Estimates, from a fitted model

# ML-estimated melting point [K]; ML-estimated shear modulus μ [GPa]
ClBr: 219, 4.62
Re2Er: 2767, 68
KPCl6: 416, 5.3
Zr0.08Hf0.92C0.94 (#225): 3942, 191
germanium dichloride: 415, 9.1
BiTeCl9: 399, 5.7
AlRh2Sb: 1783, 65
Sn9Ru8Gd26: 1429, 30.8
FeLi3: 629, 9.8
Ru2Ta: 2360, 99
LaV7: 1543, 38.7
Pd2Rb: 1214, 23.7
I3O4P (R3c): 551, 9.3
Cd5Ce3: 1204, 21.5
TlNO4: 589, 11.6
iridium(III) iodide: 829, 13.0
Hf2SSe2: 1842, 41.1
Ag9Dy2As3SeO14: 1169, 22.6
CaSc2 (P63/mmc): 1264, 20.4
AlRh0.99Pd0.01: 2278, 103
TbK3F6: 1297, 16.6
K8PbO6: 1081, 18.8
BiRb3Br6: 812, 6.0
europium digermanide: 1318, 28.4
Au5Mo21Se23: 1244, 21.1
P2W3: 2146, 125
GeFe4O7: 1660, 60
NF5: 108, 3.85
Al17Ce2: 1332, 47.3
Mn3Ca5: 1000, 14.3
Ir13Sc57: 1636, 33.8